Note: every value here is a machine-learned estimate of the named method's result; none was calculated or measured. Some random noise has been added.

Surrogate HSE06 puts the neutral-pair binding energy for the nearest-neighbour pair of an extra Co atom between lattice sites and one W atom in place of a host Ge atom in SiGe at 1.9 eV.
For an interstitial Li atom held at the InV cluster in germanium, surrogate HSE06 gives the trap binding energy (last interstitial only, all species neutral, positive if trapped) as 1.46 eV.
In the case of the nearest-neighbour configuration of Be on the Si sublattice and Pd on the Ge sublattice in SiGe, ordered as zinc blende (the real alloy is random), the neutral-state binding energy from surrogate HSE06 is 0.5 eV.
For the attachment energy (one extra neutral interstitial joining a neutral cluster, positive if bound) of the complex formed when the S interstitial joins the vacancy-centred NV cluster in Ge, surrogate HSE06 yields 4.2 eV.
Based on surrogate HSE06, the attachment energy (one extra neutral interstitial joining a neutral cluster, positive if bound) for the NV complex in silicon with a single H interstitial attached is estimated at about 2.6 eV.
Property: trapping energy (energy released when the neutral cluster binds one more neutral interstitial); system: the complex formed when interstitial C joins a single N4V defect in germanium; surrogate HSE06 value: 2.8 eV.
Note on a single Fe interstitial with Ru occupying one Ge site as its nearest neighbour in Ge (remark: all defects neutral): pairwise binding energy with surrogate HSE06 is about 1.39 eV.
For the 1NN complex of a single Nb interstitial with a single Y atom replacing Ge in germanium, we find the surrogate HSE06 neutral-pair binding energy to be about 2.4 eV.
In surrogate HSE06, the attachment energy (one extra neutral interstitial joining a neutral cluster, positive if bound) associated with a monovacancy with three C substituted in its first shell in Si after capturing the Ta interstitial is 4.8 eV.
